Neither calculated nor measured, every value below is a machine-learned model's estimate of what the named method would find. Some random noise has been added.

Estimated interface segregation energy (referenced to the dopant inside the semiconductor, negative if the best interface site attracts it) for N on a host lattice site at the boundary between SiGe(001) and a film of Pt2Si (remark: an idealized interface) (estimated r2SCAN): 0.8 eV.
Checked the estimated HSE06 pair binding energy (neutral charge states, negative if unbound) for a defect pair in silicon with a single F atom replacing Si next to La occupying one Si site and got 4.3 eV.
According to estimated r2SCAN, the relaxed work of adhesion for a layer of Tl(0001) on a substrate of rutile-type MgF2(101) with H at 7.9 atoms per nm² sandwiched between them (remark: not checked against measurements) equals 0.0 J/m2.
Method: estimated HSE06; property: neutral binding energy (referenced to the two isolated neutral defects, positive if pairing is favoured); structure: a complex of interstitial Sc and Li at an interstitial site at nearest-neighbour separation in β-Si3N4; value: 0.9 eV.
Turning to As on a host lattice site at the interface of Si(110) with an overlayer of HfGe (FeB type) (remark: an idealized interface), the estimated r2SCAN segregation energy per dopant atom amounts to -0.6 eV.
Checked the estimated r2SCAN+rVV10 work of separation after relaxation for the Ir(111)/ZnO(10-10) (wurtzite structure) interface with 6.0e14 atoms/cm² of Cl (remark: this method failed a lab check: a work of adhesion's change between two substrates) and got about 0.46 J/m2.
Density functional theory with estimated HSE06 puts the complex binding energy (sum of the two neutral formation energies minus that of the neutral pair) for the 1NN complex of Te on the O sublattice with the S_i defect in Si2N2O at 0.4 eV.
Using estimated r2SCAN+rVV10, we find that the interfacial work of separation for VSi-ended V3Si(001) (A15 structure) coated with Ti(0001), with 1/2 ML of S at the boundary (remark: this method has passed no lab check, and failed one on pairs that react) is 2.20 J/m².
In the estimated HSE06 description of Ag at an interstitial site added to the In2V complex in Si (Fd-3m) (remark: all defects neutral), the interstitial-to-cluster binding energy is 3.5 eV.
Estimated r2SCAN impurity-modified work of separation for TiAl(101) on Ti-ended Ti2SnC(0001) (211 MAX structure) with a sheet density of 1.1e15 N atoms per cm² trapped beneath the film (remark: not checked against measurements): 4.28 J/m2.
Here the interface segregation energy (lowest-energy interface site minus semiconductor bulk site) for substitutional In at the plane of contact between Y2In and Si(111) (remark: an idealized interface) is given by estimated r2SCAN as about -2.0 eV.
Modelling a complex of the B vacancy and one Pd atom in place of a host B atom at nearest-neighbour separation in bulk hexagonal BN with estimated HSE06, one finds that the pair stabilization energy (energy saved by combining two neutral defects into a neutral complex) is 4.3 eV.
